Predictions of a model fitted to DFT for real and hypothetical materials (not simulated directly)

[ML-HSEsol] orthorhombic Bi₂MoO₆: predicted band gap = 3.12 eV
[ML-r2SCAN with HSE06's shift] non-crystalline Te-Sb-S (35 at.% Sb and 10 at.% S, balance Te) (remark: a learned potential made the glass; this method failed a lab check): predicted E_g (Tauc) = 0.70 eV
[ML-r²SCAN] MgZnBe₄N₄ (R3m, no. 160), neutral N monovacancy, N-rich: formation energy = 3.89 eV
[ML-r²SCAN] Ba3SiO5 (P4/ncc): Tr(κ_L)/3 of the isotopically pure material at room temperature (BTE, r2SCAN functional) = 1.26 W/(m K)
[ML-r²SCAN] PdGe/InP(100) interface: interfacial energy per unit area (γ_int) = 0.75 J m⁻²
[ML-r2SCAN+rVV10] Dy3SeS2Br3 (P1): Tr(κ_L)/3 of the isotopically pure material at room temperature (BTE, r2SCAN functional) = 1.19 W/(m K)
[ML-HSE] SrAg₂SiS₄ (I222, no. 23), P-for-Si substitution (remark: further charges may be stable): transition level ε(0/-1) measured from the VBM = 0.91 eV
[ML-r²SCAN] Sr₁₂PtRu₅O₂₄ (P1̄, no. 2), (210)-oriented surface: VBM depth below vacuum = 3.09 eV
[ML-r2SCANh] Si₃Os₂Pd₃Pt (P1̄, no. 2): predicted band gap = 0.00 eV
[ML-BEEF-vdW, on RPBE's structures] V₂AgAl (Pmma, no. 51), (102)-oriented surface: ΔE_COOH* (BEEF-vdW) = -1.63 eV
[ML-r2SCAN+U] PdUF6 (Fm-3m): electron effective mass m* = 5.4 m₀
[ML-DD-RSH-CAM] BiIrSe (P213), F on Se's site (remark: further charges may be stable): transition level ε(+1/0) measured from the VBM = 0.98 eV